Estimates for ideal, clean interfaces

When RuB2(110) (ruthenium diboride type) covered by TiAl(101) is calculated with ML-estimated r²SCAN+rVV10 (remark: this method has passed no lab check, and failed one on pairs that react), the W_sep is 4.3 J m⁻².
We ran ML-estimated r²SCAN+rVV10 on a film of cubic ScPt3(111) on hexagonal Pt2B(0001) and found that its W_sep is 4.09 J m⁻².
When a film of monoclinic Ir4Si5(100) on α-GaGeTe(0001) is calculated with ML-estimated r²SCAN+rVV10 (remark: this method failed a lab check: work of separation), the W_sep is 0.5 J m⁻².
We ran ML-estimated r²SCAN+rVV10 on a film of cubic Fe4N(111) on monoclinic Nb6C5(021) and found that its W_sep is 3.88 J m⁻².
When Pm-3m BaMoO3(100) on Fm-3m Rh2P(100) is calculated with ML-estimated r²SCAN+rVV10, the W_sep is 3.68 J m⁻².
We ran ML-estimated r²SCAN+rVV10 on a film of D03 LaMg3(110) on monoclinic HfZrO4(001) [ferroelectric hafnia (100)] (remark: this method failed a lab check: work of separation) and found that its W_sep is 1.46 J m⁻².
We ran ML-estimated r²SCAN+rVV10 on a film of cubic NiAl(111) on trigonal CaMg2Bi2(0001) (remark: this method failed a lab check: work of separation) and found that its W_sep is 2.12 J m⁻².
When a film of tetragonal Na2HgO2(110) on rhombohedral AlF3(10-14) is calculated with ML-estimated r²SCAN+rVV10, the W_sep is 0.77 J m⁻².
When a film of marcasite-type NiSb2(010) on tetragonal Ca2ZnN2(001) is calculated with ML-estimated r²SCAN+rVV10 (remark: this method failed a lab check: work of separation), the W_sep is 0.72 J m⁻².
We ran ML-estimated r²SCAN+rVV10 on Cmcm YGe3(010) on P63/mmc Ti2InN(0001) and found that its W_sep is 3.95 J m⁻².
We ran ML-estimated r²SCAN+rVV10 on a film of L12 Ni3Si(110) on orthorhombic Co2Si(100) and found that its W_sep is 5.44 J m⁻².
When a film of tetragonal MoO2(100) on orthorhombic HfSi(210) is calculated with ML-estimated r²SCAN+rVV10, the W_sep is 1.92 J m⁻².
When Fm-3m Ni(110) on Pna21 ZnSiN2(010) is calculated with ML-estimated r²SCAN+rVV10 (remark: this method failed a lab check: work of separation), the W_sep is 2.51 J m⁻².
We ran ML-estimated r²SCAN+rVV10 on a film of tetragonal MoSi2(001) on cubic Pd13Te3(100) and found that its W_sep is 3.89 J m⁻².
When P6/mmm TiB2(10-11) on P63/mmc Zr3Al3C5(0001) is calculated with ML-estimated r²SCAN+rVV10, the W_sep is 2.52 J m⁻².
When Pm-3m YZn(111) on Im-3m Cr(100) is calculated with ML-estimated r²SCAN+rVV10, the W_sep is 2.64 J m⁻².
When a film of tetragonal Nb3Si2(110) on fcc Pd(111) is calculated with ML-estimated r²SCAN+rVV10, the W_sep is 5.03 J m⁻².
When a film of ferroelectric orthorhombic HfO2(100) on rock-salt TbN(100) is calculated with ML-estimated r²SCAN+rVV10, the W_sep is 1.93 J m⁻².
When a film of tetragonal Sn(101) on hexagonal La(0001) is calculated with ML-estimated r²SCAN+rVV10, the W_sep is 2.32 J m⁻².
When a film of L12 VIr3(111) on cubic Ca(111) is calculated with ML-estimated r²SCAN+rVV10, the W_sep is 2.96 J m⁻².
When MgGa2O4(001) (spinel type) covered by V(110) is calculated with ML-estimated r²SCAN+rVV10 (remark: this method failed a lab check: a work of adhesion's change between two substrates), the W_sep is 1.88 J m⁻².
When LiF(001) (rock salt type) covered by Sc(0001) is calculated with ML-estimated r²SCAN+rVV10 (remark: this method failed a lab check: a work of adhesion's change between two substrates), the W_sep is 0.59 J m⁻².
We ran ML-estimated r²SCAN+rVV10 on a film of tetragonal Ti4O5(101) on tetragonal AgGaS2(101) (remark: this method failed a lab check: work of separation) and found that its W_sep is 2.29 J m⁻².
When a film of tetragonal Sr4As2O(001) on cubic SrS(100) is calculated with ML-estimated r²SCAN+rVV10, the W_sep is 0.45 J m⁻².
We ran ML-estimated r²SCAN+rVV10 on a film of tetragonal Sr4As2O(001) on orthorhombic ScAlN2(010) [wurtzite (10-10)] and found that its W_sep is 1.87 J m⁻².
We ran ML-estimated r²SCAN+rVV10 on a film of cubic AuZn(100) on cubic NbC(100) and found that its W_sep is 2.79 J m⁻².
We ran ML-estimated r²SCAN+rVV10 on a film of hexagonal SrPd5(0001) on hexagonal PbI2(0001) (remark: this method failed a lab check: work of separation) and found that its W_sep is 0.79 J m⁻².
We ran ML-estimated r²SCAN+rVV10 on a film of hexagonal LaCu2(10-11) on cubic MgS(100) (remark: this method failed a lab check: work of separation) and found that its W_sep is 0.89 J m⁻².
When a film of cubic Sc3InN(100) on hexagonal ScB2(11-20) is calculated with ML-estimated r²SCAN+rVV10, the W_sep is 2.9 J m⁻².
We ran ML-estimated r²SCAN+rVV10 on a film of MAX-phase Ti2AlN(0001) on C15 YNi2(111) and found that its W_sep is 3.7 J m⁻².
When P63/mmc Ru(0001) on I222 Ag2BaSnS4(001) is calculated with ML-estimated r²SCAN+rVV10 (remark: this method failed a lab check: work of separation), the W_sep is 2.29 J m⁻².
We ran ML-estimated r²SCAN+rVV10 on a film of tetragonal Ta5Si3(110) on cubic Mo3Ge(110) and found that its W_sep is 5.25 J m⁻².